# Estimates from a network trained on simulations (not simulated directly)

## SrLuTi2BiS5O4 in Pmm2
ML-r2SCAN results
high-frequency dielectric constant: 8.1

## MgZn4Se5 in R3m
ML-r2SCAN results
high-frequency dielectric constant ε_∞ (r2SCAN): 5.86

## BeMg2N2 in R-3m
ML-r2SCAN results
high-frequency dielectric constant ε_∞ (r2SCAN): 4.27

## In2ZnSe3O in P1
ML-HSE06 results
high-frequency dielectric constant: 6.08

## KCs2P3O9 in R3
ML-r2SCAN results
high-frequency dielectric constant ε_∞ (r2SCAN): 2.26

## ZnLi2F4 in P-1
ML-r2SCAN results
high-frequency dielectric constant: 2.01

## YTlTe2 in P6_3/mmc
ML-r2SCAN results
high-frequency dielectric constant: 8.7

## Zn2OSe in I-42d
ML-r2SCAN results
high-frequency dielectric constant: 6.09

## Rh3Al5MgCaO14 in P-1
ML-r2SCAN results
high-frequency dielectric constant: 4.41

## NbK2Si6O15 in P-1
ML-r2SCAN and HSE06 results
high-frequency dielectric constant: 2.49

## Zn2Hg2TeSe3 in C2
ML-HSEsol results
high-frequency dielectric constant: 8.3

## BaGeV2O8 in C2/m
ML-r2SCAN results
high-frequency dielectric constant: 3.54